# Surrogate-model predictions for known or invented materials

RuGa/AlAs(110) stack / ML-r2SCAN meta-GGA / energy per unit interface area: 0.9 J/m²
Zr2Si/AlGaN2(000-1) stack / ML-r2SCAN meta-GGA / energy per unit interface area: -0.6 J/m²
Ru/β-Ga2O3(-201) stack / ML-r2SCAN meta-GGA / energy per unit interface area: 2.8 J/m²
Pd2As on In2AsP(110) / ML-r2SCAN meta-GGA / energy per unit interface area: 0.4 J/m²
LaSi/CdS(0001) stack / ML-r2SCAN meta-GGA / energy per unit interface area: -2.0 J/m²
Sc5Sn3 on Si(001) / ML-r2SCAN meta-GGA / energy per unit interface area: 0.3 J/m²
Sr on N-terminated diamond(110) / ML-r2SCAN meta-GGA / energy per unit interface area: 4.1 J/m²
ZrC/Ga2AsSb(001) stack / ML-r2SCAN meta-GGA / energy per unit interface area: 0.5 J/m²
Au3Cu on diamond(111) / ML-r2SCAN meta-GGA / energy per unit interface area: 4.0 J/m²
YAu/Ga2AsP(001) stack / ML-r2SCAN meta-GGA / energy per unit interface area: -0.5 J/m²
MoN on AlGaN2(10-10) / ML-r2SCAN meta-GGA / energy per unit interface area: -2.0 J/m²
Zr5Pb3/Si(111) stack / ML-r2SCAN meta-GGA / energy per unit interface area: -0.1 J/m²
YIn/CdS(000-1) stack / ML-r2SCAN meta-GGA / energy per unit interface area: -2.1 J/m²
YZn on CdTe(001) / ML-r2SCAN meta-GGA / energy per unit interface area: -0.9 J/m²
Co/CdZnTe2(001) stack / ML-r2SCAN meta-GGA / energy per unit interface area: 2.0 J/m²
PdCu/InAlP2(001) stack / ML-r2SCAN meta-GGA / energy per unit interface area: -0.1 J/m²
Ta5As4 on AlP(110) / ML-r2SCAN meta-GGA / energy per unit interface area: 1.3 J/m²
NbAl3 on ZnTe(001) / ML-r2SCAN meta-GGA / energy per unit interface area: 1.3 J/m²
YGa/CdZnTe2(001) stack / ML-r2SCAN meta-GGA / energy per unit interface area: -0.7 J/m²
In on Ga2AsP(110) / ML-r2SCAN meta-GGA / energy per unit interface area: 0.4 J/m²
AuGa2/AlSb(110) stack / ML-r2SCAN meta-GGA / energy per unit interface area: 0.5 J/m²
Ti5Sn3/GaP(001) stack / ML-r2SCAN meta-GGA / energy per unit interface area: -0.3 J/m²
YZn on F-terminated diamond(110) / ML-r2SCAN meta-GGA / energy per unit interface area: -5.1 J/m²
LaTe/Si(001) stack, with O segregated at the interface / ML-r2SCAN meta-GGA / energy per unit interface area: -0.4 J/m²
Ag/ZnTe(110) stack / ML-r2SCAN meta-GGA / energy per unit interface area: 0.7 J/m²
AuZn on SiGe(110) / ML-r2SCAN meta-GGA / energy per unit interface area: 0.8 J/m²
YS/AlP(110) stack / ML-r2SCAN meta-GGA / energy per unit interface area: 0.5 J/m²
ScGe/ZnSe(001) stack / ML-r2SCAN meta-GGA / energy per unit interface area: -0.8 J/m²
Y3Ge5/ZnO(0001) stack / ML-r2SCAN meta-GGA / energy per unit interface area: -4.0 J/m²
NbNi3/Ga2AsP(001) stack / ML-r2SCAN meta-GGA / energy per unit interface area: 0.8 J/m²
PtSn/CdTe(001) stack / ML-r2SCAN meta-GGA / energy per unit interface area: 0.8 J/m²
ZrMo2/AlGaSb2(001) stack / ML-r2SCAN meta-GGA / energy per unit interface area: 0.4 J/m²